Surrogate-model predictions

An Y-on-Hf substitution adjacent to a P-on-Hf substitution in monoclinic HfO₂ (P2₁/c, monoclinic) was studied in surrogate HSE06, where its binding energy of the complex for Fermi level at the host's own trapped hole's level (> 0 is attractive) equals 0.7 eV.
Ga on Si's site next to interstitial H in ZrSiO4 (I41/amd) was studied in surrogate HSE06, where its binding energy of the complex for Ga_{Si}⁰ + Hᵢ⁺ -> (Ga_{Si}-Hᵢ)⁺ (> 0 is attractive) equals 0.4 eV.
Re on Si's site next to interstitial Na in alpha-quartz SiO2 (P3221) was studied in ML-predicted HSE06 (remark: shallow levels aren't counted), where its trap level E_t − E_v (4+/3+) equals 0.26 eV.
A Zn-on-Al substitution adjacent to a N-on-O substitution in theta-Al₂O₃ (C2/m, monoclinic) was studied in ML-HSE06 (remark: shallow levels aren't counted), where its trap level E_t − E_v (2+/0) equals 1.39 eV.
Within ML-estimated HSE06, a Si-on-Mo substitution adjacent to a Li-on-Mo substitution in molybdenite (MoS₂) (P6₃/mmc, hexagonal) is found to have a binding energy of the complex for Li_{Mo}⁰ + Si_{Mo}⁰ -> (Li_{Mo}-Si_{Mo})⁰ (> 0 is attractive) of 1.04 eV.
Within surrogate r²SCAN, O migration by the vacancy mechanism in NiSi (Pnma) (orthorhombic, on Si's site, paired with a vacancy of Si) is found to have a migration barrier of 1.7 eV.
P hopping between interstitial positions in Be1 O1 (P6₃mc, hexagonal) (wurtzite, singly negative) was studied in estimated HSE06, where its migration barrier equals 1.5 eV.
N migration by the interstitial mechanism in SiC (P63mc) (4H, charge +1) was studied in surrogate HSE06, where its migration barrier equals 2.62 eV.
Within ML-r²SCAN, As migration by the vacancy mechanism in GaP (F-43m) (zinc-blende, on P's site, paired with a vacancy of P, charge +1) is found to have a migration barrier of 2.83 eV.
Within ML-estimated HSE06, a S-on-N substitution adjacent to a Mg-on-Si substitution in β-Si₃N₄ is found to have a binding energy of the complex for neutral defects (> 0 is attractive) of 5.5 eV.
Within estimated HSE06, a Mo-on-Sn substitution adjacent to a Br-on-O substitution in rutile SnO₂ (remark: shallow levels aren't counted) is found to have a trap depth E_c − E_t (3+/2+) of 1.27 eV.
A Ti-on-Zn substitution adjacent to a B-on-Zn substitution in zinc-blende ZnTe was studied in surrogate HSE06, where its binding energy of the complex for B_{Zn}⁺ + Ti_{Zn}⁻ -> (B_{Zn}-Ti_{Zn})⁰ (> 0 is attractive) equals 0.51 eV.
Within surrogate HSE06, a Si-on-Hf substitution adjacent to a Sc-on-Zr substitution in Hf1 O4 Zr1 (Pc, monoclinic) (atomically ordered alloy) is found to have a binding energy of the complex for Sc_{Zr}⁻ + Si_{Hf}⁺ -> (Sc_{Zr}-Si_{Hf})⁰ (> 0 is attractive) of 0.32 eV.
Within ML-r²SCAN, Zn migration by the interstitial mechanism in Cu2O (Pn-3m) (cuprite, charge 0) is found to have a migration barrier of 0.41 eV.
W hopping between interstitial positions in Ge1 O2 (P3₁21, trigonal) (α-quartz, net charge +4) was studied in ML-HSE06, where its migration barrier equals 1.71 eV.
A Mo-on-Al substitution adjacent to a F-on-As substitution in zinc-blende AlAs was studied in estimated HSE06 (remark: shallow levels aren't counted), where its donor ionization energy (+/0) equals 0.91 eV.
Within ML-estimated HSE06, Sc on Ti's site next to interstitial Ti in rutile TiO2 (P42/mnm) (remark: shallow levels aren't counted) is found to have a trap level E_t − E_v (4+/3+) of 0.06 eV.
Within surrogate HSE06, a W interstitial adjacent to a Na interstitial in 2H-WSe₂ (remark: shallow levels aren't counted) is found to have a trap level E_t − E_v (+/0) of 0.95 eV.
Within estimated HSE06, a F interstitial adjacent to a Sc-on-Ga substitution in zinc-blende GaSb is found to have a binding energy of the complex for E_F at the VBM (> 0 is attractive) of 0.28 eV.
Interstitial Cu next to interstitial Cu in hexagonal La2O3 (P-3m1) was studied in ML-estimated HSE06, where its binding energy of the complex for E_F at the CBM (> 0 is attractive) equals 0.39 eV.
Within ML-estimated HSE06, a vacancy of O next to interstitial Mn in bixbyite In2O3 (Ia-3) is found to have a binding energy of the complex for V_{O}²⁺ + Mnᵢ⁴⁺ -> (V_{O}-Mnᵢ)⁶⁺ (> 0 is attractive) of -2.15 eV.
As migration by the interstitial mechanism in LiTaO3 (R3c) (rhombohedral, charge +3) was studied in surrogate HSE06, where its migration barrier equals 1.9 eV.
An In-on-Sc substitution adjacent to a Ga-on-O substitution in cubic Sc₂O₃ was studied in ML-HSE06, where its binding energy of the complex for Ga_{O}⁰ + In_{Sc}⁰ -> (Ga_{O}-In_{Sc})⁰ (> 0 is attractive) equals 0.59 eV.
A Te-on-O substitution adjacent to an Ag-on-Si substitution in Hf1 O4 Si1 (I4₁/amd, tetragonal) was studied in ML-estimated HSE06, where its binding energy of the complex for neutral defects (> 0 is attractive) equals 4.56 eV.